Approximate values from a learned model for real and hypothetical materials:

With ML-r²SCAN+rVV10, we obtain for a-H-B-N (31 at.% B and 22 at.% N, balance H, 2.744 g/cm3) (remark: a learned potential made the glass) a Young's modulus of 456 GPa.

Calculations on amorphous S90Al10 oxynitride with 30% N with ML-DFT-r2SCAN (remark: a learned potential made the glass) yield a formation energy of -1.63 eV/atom.

With ML-PBEsol+SOC, we obtain for orthorhombic copper aluminum boride CuAlB (Cmcm) a resistivity at 300 K of 8.2 μΩ cm.

Calculations on YZn12 on c-BN(001) with ML-r²SCAN with HSE06 band edges (remark: this method failed a lab check) yield an electron barrier of 3.22 eV.